ML estimates for known or invented materials (not simulated directly).

Q: What does ML-r²SCAN+rVV10 give for Ga$_{4}$HgAs$_{4}$Se (R3m)?
A: The mean electron mass is 0.054 m_e.

Task: estimate the ML-DFT (r2SCAN) result for CsAcMo2O8 (P-3m1).
Answer: mean electron mass 2.23 m_e

Task: estimate the ML-r²SCAN+rVV10 result for Se$_{2}$AlSiP (P2$_{1}$/m).
Answer: mean electron mass 0.45 m_e

Q: What does ML-DFT (r2SCAN) give for ZrAg$_{2}$O$_{3}$ (C2/m)?
A: The mean electron mass is 0.63 m_e.

Task: estimate the ML-r²SCAN+rVV10 result for Bi$_{2}$Mg$_{2}$Li$_{3}$SrP$_{9}$ (P$\bar{1}$).
Answer: mean electron mass 0.42 m_e

Q: What does ML-r²SCAN+rVV10 give for C$_{14}$H$_{10}$N$_{6}$O$_{4}$Cd (Cc)?
A: The mean electron mass is 9.2 m_e.

Q: What does ML-r²SCAN+rVV10 give for Al$_{4}$AgBiSe$_{8}$ (R3m)?
A: The mean electron mass is 0.253 m_e.

Q: What does ML-r²SCAN+rVV10 give for Ag2MgGeTe3Se (Cm)?
A: The mean electron mass is 0.151 m_e.

Task: estimate the ML-DFT (r2SCAN) result for Li$_{2}$Rb$_{2}$GeO$_{4}$ (P$\bar{1}$).
Answer: mean electron mass 0.46 m_e

Q: What does ML-DFT (r2SCAN) give for ScGdO$_{2}$ (R$\bar{3}$m)?
A: The mean electron mass is 1.16 m_e.

Task: estimate the ML-DFT (r2SCAN) result for KNa2POS3 (Cm).
Answer: mean electron mass 0.54 m_e

Q: What does ML-DFT (r2SCAN) give for Na2HgPdCl6 (P1)?
A: The mean electron mass is 6.4 m_e.

Q: What does ML-r²SCAN+rVV10 give for LaBaAsO (Pmc2$_{1}$)?
A: The mean electron mass is 0.42 m_e.

Q: What does ML-r²SCAN+U+rVV10 give for CoMgKBr$_{5}$ (C2/c)?
A: The mean electron mass is 28 m_e.

Task: estimate the ML-r²SCAN+rVV10 result for Hg$_{3}$Cd$_{9}$Ta$_{2}$As$_{6}$Cl$_{14}$ (Pmma).
Answer: mean electron mass 0.50 m_e

Q: What does ML-r²SCAN+U give for VNbCa$_{2}$O$_{7}$ (Cm)?
A: The mean electron mass is 4.5 m_e.